Please note that all values here are machine-learned estimates of the indicated method's results, not actual calculations or measurements. Some random noise has been added.

[ML-predicted r2SCAN] The segregation energy (best interface site versus semiconductor bulk, negative values favour pile-up) for a substitutional Sn atom where TiSb meets SiGe(001) (remark: an idealized interface) is -0.2 eV.
For a monovacancy with three Te substituted in its first shell in Ge after capturing Nb at an interstitial site (remark: all defects neutral), ML-predicted HSE06 gives the interstitial-to-cluster binding energy as about 1.6 eV.
The binding energy (neutral pair relative to its separate neutral parts, positive if bound) obtained with ML-predicted HSE06 for the nearest-neighbour pair of a single Fe atom replacing Si and Y at a site normally held by Si in SiGe, ordered as zinc blende (the real alloy is random) is 0.7 eV.
According to ML-predicted HSE06, the complex binding energy (sum of the two neutral formation energies minus that of the neutral pair) for the centre in tetragonal SrTiO3 resulting from the capture of the Hf_i defect by a vacancy on the Sr sublattice equals about 8.3 eV.
The value we adopt for the ML-predicted HSE06 neutral binding energy (referenced to the two isolated neutral defects, positive if pairing is favoured) of a vacancy on the Mo sublattice in monolayer MoS2 after capturing an added Mn atom on top of the layer is 6.58 eV.
The ML-predicted r2SCAN number for the work of separation of TiAl(101) on Hf-ended SrHfO3(101) (orthorhombic perovskite structure) with S at 12.8 atoms per nm² between them (remark: not checked against measurements) is about 0.2 J/m².
With the ML-predicted r2SCAN functional, the segregation energy (negative when the best interface site is more stable than a site inside the semiconductor) for C substituting for Si located at the Si(110)/HfGe2 (C49) boundary (remark: an idealized interface) works out to -0.7 eV.
When the YS (relaxed from COD 1539528)/SiGe(001) interface with Co at an interstitial site (remark: an idealized interface) is treated with ML-predicted r2SCAN, the best-site segregation energy (interface minus semiconductor interior) is -0.94 eV.
Method: ML-predicted r2SCAN; property: dopant segregation energy (positive if the dopant prefers the semiconductor interior to every interface site); structure: Ru at an interstitial site sitting between the Ti2Pd film and the Ge(111) surface (remark: an idealized interface); value: -2.43 eV.
System: Bi(0001) on ZnO(10-10) (wurtzite structure) with 1.14 ML of Ti trapped beneath the film (remark: not checked against measurements); functional: ML-predicted r2SCAN; relaxed work of separation (cost per unit area of detaching the film, with the impurity on the more favourable face): about 1.4 J/m2.
As for RuO2 (rutile type) on SiGe(110) with P at a site normally held by Si at the interface (remark: an idealized interface), the segregation energy with ML-predicted r2SCAN comes out at -1.4 eV.
The short answer is that the ML-predicted HSE06 binding energy (energy released when two neutral defects form a neutral pair) for As substituting for O immediately neighbouring Mo substituting for Hf in monoclinic HfO2 is 1.7 eV.
The ML-predicted HSE06 result for the defect binding energy (pair and separate parts all uncharged, positive means bound) of Ru at an interstitial site as a nearest neighbour of Fe at an interstitial site in wurtzite AlN is 1.1 eV.
Based on ML-predicted r2SCAN+rVV10, the work of separation (relaxed, with the impurity staying on whichever surface gives the lower energy) for the Ir(001)-on-Bi2O3(010) (bismite structure) interface carrying 2.5e14 F atoms per square centimetre (remark: this method failed a lab check: a work of adhesion's change between two substrates) is estimated at 1.4 J/m².
The ML-predicted r2SCAN result for the segregation energy per atom (most stable interface position minus a position inside the semiconductor) of substitutional Se at the junction of LaCu2 (relaxed from COD 1524225) and Si(001) (remark: an idealized interface) is -3.1 eV.
